## Mn4PbSr3O10 (Pmn21)
ML-HSE06 results
predicted band gap: 1.45 eV

## Bi2ZnSc2MgO8 (P312)
ML-HSE06 results
predicted band gap: 3.32 eV

## Zn2Ta4Ba7O19 (C2/m)
ML-GW (G0W0 from r2SCAN) results
predicted band gap: 5.28 eV

## InHf2C (P3m1)
ML-HSE06 results
predicted band gap: 0.00 eV

## Rh2Nb4Ta5 (C2/m)
ML-HSE06 results
predicted band gap: 0.00 eV

## La5Ni2B2N5 (I4/mmm)
ML-HSE06 results
predicted band gap: 0.00 eV

## Fe2RbCsF8 (P-6m2)
ML-HSE06 results
predicted band gap: 5.17 eV

## Ga2Sb2Te5 (Cmm2)
ML-HSE06 results
predicted band gap: 0.43 eV

## Ga2MgSe2S2 (P-1)
ML-HSE06 results
predicted band gap: 2.76 eV

## TaCsAs2 (I-42d)
ML-HSE06 with spin-orbit coupling results
predicted band gap: 0.85 eV

## Yb(SeO3)F (P21/c)
ML-HSE06 results
predicted band gap: 4.26 eV

## Ho3Te2 (Pnma)
ML-HSE06 results
remark: 4f levels left out
predicted band gap: 0.00 eV

## Al2CaLi2O2Sb2 (P42/m)
ML-HSE06 results
predicted band gap: 1.15 eV

## NiAlTaB3 (Fmmm)
ML-HSE06 results
predicted band gap: 0.00 eV

## In2Cu3O6 (P1)
ML-DD-r2SCANH with spin-orbit coupling results
predicted band gap: 2.40 eV

## CoCaNiO4 (P-1)
ML-HSE06 results
predicted band gap: 1.70 eV

## Mg5ScZnAs2N3 (P3)
ML-HSE06 results
predicted band gap: 1.24 eV

## Se16H26Cl2CoN2O2 (P-1)
ML-HSE06 results
predicted band gap: 2.23 eV

## CsKIn2Sb8 (P2)
ML-HSE06 results
predicted band gap: 1.10 eV

## Ag4C21N3F20 (Cm)
ML-HSE06 results
predicted band gap: 1.35 eV

## Zr2GeTe2 (P-3c1)
ML-HSE06 results
predicted band gap: 0.00 eV

## Si11H15Se5O3S (P21)
ML-HSE06 results
predicted band gap: 3.48 eV

## CeBa2K3O6 (C2/m)
ML-HSE06 results
predicted band gap: 0.03 eV

## YbNdSe3 (Cmcm)
ML-HSE06 results
remark: 4f levels left out
predicted band gap: 1.01 eV